A machine-learned model estimated all of the following values to approximate the stated functional; they are not calculations or measurements. Some random noise has been added.

Turning to the indium(101)/zirconia(101) (tetragonal zirconia type) junction incorporating 5.3e14 atoms/cm² of S (remark: not checked against measurements), the surrogate r²SCAN relaxed adhesion energy (work per area to split the interface, minimized over which surface keeps the impurity) amounts to 0.0 J m-2.
Question: For ruthenium(0001) on anti-CdI2-structured tantalum hemicarbide (01$\bar{1}$2) with H at 2.2 atoms per nm² where the two meet (remark: this method has passed no lab check, and failed one on pairs that react), what is the relaxed work of separation (impurity left on the energetically preferred surface) in surrogate r²SCAN+rVV10? Answer: about 4.18 J m-2.
The surrogate r²SCAN result for the segregation energy per dopant atom of Cr$_3$Ga (relaxed from COD 1524415) on silicon(110) with As on a host lattice site at the interface (remark: an idealized interface) is -0.51 eV.
The value we adopt for the surrogate r²SCAN+rVV10 relaxed film-substrate work of separation of tin(100) in contact with titanium disilicide (010) (C54 type) across an interface containing a sheet density of 4.9e14 N atoms per cm² (remark: this method has passed no lab check, and failed one on pairs that react) is 1.3 J m-2.
The binding energy (positive if they attract) (between neutral defects) for Y incorporated on the Cu sublattice next to In incorporated on the Cu sublattice in cuprite (cuprous oxide), according to surrogate HSE, is 1.0 eV.
[surrogate r²SCAN] The bulk-to-interface transfer energy (dopant energy at the best interface site minus that in the semiconductor) for the Mn_i defect at the interface between YPb$_2$ (relaxed from COD 1523371) and silicon(001) (remark: an idealized interface) is -2.07 eV.
Using surrogate r²SCAN, we find that the relaxed adhesion energy (work per area to split the interface, minimized over which surface keeps the impurity) for the titanium aluminide (101)/Ti-terminated 211 MAX-structured titanium tin carbide (0001) junction incorporating O at a dose of 5.8e14 cm^-2 (remark: not checked against measurements) is 2.5 J m-2.
